{"compound": "cubic CaO(100) on top of hexagonal MoTe2(0001)", "method": "ML-r2SCAN+rVV10", "remark": "this method failed a lab check", "work of separation (WoS) [J/m²]": 0.39}
{"compound": "ScSb3Se6", "space_group": "P21/c", "method": "ML-HSE06", "estimated E_gap [eV]": 1.44}
{"compound": "Nd3P3Te9Y4", "space_group": "Pnma", "system": "Te-site F", "method": "ML-HSE06", "remark": "further charges may be stable; 4f levels left out", "trap level Et − Ev (+1/0) [eV]": 0.84}
{"compound": "H6LaY2", "space_group": "P4/mmm", "method": "ML-r2SCAN", "room-temperature resistivity [micro-ohm cm]": 22.5}
{"compound": "Cu3TaSe2S2", "space_group": "F-43m", "system": "at 300 K", "method": "ML-r2SCAN+rVV10", "isotope-pure lattice thermal conductivity (LTC) [W/mK]": 5.4}
{"compound": "AgCa3In3", "space_group": "C2/m", "method": "ML-r2SCAN", "room-temperature resistivity [micro-ohm cm]": 39.0}
{"compound": "Fe2Mg3Sr4", "space_group": "I4/mmm", "system": "neutral Mg vacancy, Mg-rich", "method": "ML-r2SCAN", "E_f [eV]": 0.71}
{"compound": "Mn3Si(10-10) surface", "space_group": "P6_3/mmc", "method": "ML-RPBE", "*OH adsorption energy ΔE from RPBE [eV]": -0.48}
{"compound": "In3Ga2P5S20", "space_group": "P212121", "system": "(001) surface", "method": "ML-r2SCAN+rVV10", "surface energy [J/m²]": 0.22}
{"compound": "Pt5RuSc6", "space_group": "Cmmm", "method": "ML-r2SCAN", "ħω_p [eV]": 5.89}
{"compound": "EuFO29Sb11Te6", "space_group": "P1", "method": "ML-HSE06", "estimated E_gap [eV]": 1.25}
{"compound": "La15Y4Ti12Si22", "space_group": "P31m", "method": "ML-r2SCAN", "formation enthalpy [eV/atom]": -0.73}
{"compound": "C3Ho2Mo2(11-2) surface", "space_group": "C2/m", "method": "ML-r2SCAN", "H adsorption energy (r2SCAN) [eV]": -1.20}
{"compound": "a-Y35S34Se31", "method": "ML-r2SCAN with HSE06's shift", "remark": "a learned potential made the glass; this method failed a lab check", "estimated Tauc band gap [eV]": 2.65}
{"compound": "amorphous 59Ta2O5-19Lu2O3-11Y2O3-11Al2O3 (mol%)", "method": "ML-r2SCAN with HSE06's shift", "remark": "a learned potential made the glass; this method failed a lab check", "estimated Tauc band gap [eV]": 4.86}
{"compound": "Al2IrMo3O6Te3(01-1) surface", "space_group": "R-3", "method": "an ML model of the study of adsorption in HSE06 (starting from r2SCAN's structures)", "OH adsorption energy (HSE06) [eV]": -0.48}